Neural-network predictions for materials that may not exist

[ML-HSE] CaMg3Br4O2(210) (Pnma), from the bulk band edges: ionisation energy = 7.31 eV
[ML-HSE] W3TeS5 (Cm), (010) surface, from the bulk band edges: ionisation energy = 5.21 eV
[ML-HSE] LaCrSe3(0001) (P3m1), from the bulk band edges: ionisation energy = 5.80 eV
[ML-HSE] Al2MoBO6(101) (Pnma), from the bulk band edges: ionisation energy = 6.17 eV
[ML-HSE] SrAl2Se2(010) (Pnma), from the bulk band edges: ionisation energy = 3.96 eV
[ML-HSE] Sc7TaB24O48(013) (P1), from the bulk band edges: ionisation energy = 4.81 eV
[ML-r²SCAN] Sr2ZnF6(110) (Cmce), from the bulk band edges: ionisation energy = 7.12 eV
[ML-r²SCAN] Ge(SeO4)2 (P-3), (0001) surface, from the bulk band edges: ionisation energy = 9.75 eV
[ML-r²SCAN] MgZnAsF(102) (P4/nmm), from the bulk band edges: ionisation energy = 4.29 eV
[ML-HSE] Bi2Sn4O11(110) (C2/m), from the bulk band edges: ionisation energy = 7.51 eV
[ML-r2SCAN+rVV10] Cd2TeSe(110) (I-42d), from the bulk band edges: ionisation energy = 5.73 eV
[ML-HSE] Lu3ScN4(10-1) (P2/c), from the bulk band edges: ionisation energy = 3.92 eV
[ML-r²SCAN] Ca2MgIn2O6(107) (I4/mmm), from the bulk band edges: ionisation energy = 4.81 eV
[ML-HSE] SnGeO3 (R-3), (12-32) surface, from the bulk band edges: ionisation energy = 5.84 eV
[ML-r²SCAN] BaTe(100) (Fm-3m), from the bulk band edges: ionisation energy = 4.58 eV
[ML-r²SCAN] Na3Ba2NbN4(20-1) (P1), from the bulk band edges: ionisation energy = 2.05 eV
[ML-HSE] Sc5GaSi9N18(112) (P4/mmm), from the bulk band edges: ionisation energy = 5.64 eV
[ML-HSE] CuSe2O5(110) (C2/c), from the bulk band edges: ionisation energy = 6.85 eV
[ML-HSE] Cs2BaMn8BiTe6(1-11) (P-1), from the bulk band edges: ionisation energy = 4.38 eV
[ML-r2SCAN+U] LuBi3O6(20-1) (Cm), from the bulk band edges: ionisation energy = 5.42 eV
[ML-HSE] NbVO5(100) (P4/n), from the bulk band edges: ionisation energy = 9.19 eV
[ML-HSE] BaAg2RaV2O8(0001) (P-3), from the bulk band edges: ionisation energy = 5.68 eV
[ML-r²SCAN] FrNS2O4F2 (P21/c), (10-1) surface, from the bulk band edges: ionisation energy = 7.96 eV
[ML-r²SCAN] BaSr23Ca8O32(110) (P4/mmm), from the bulk band edges: ionisation energy = 3.69 eV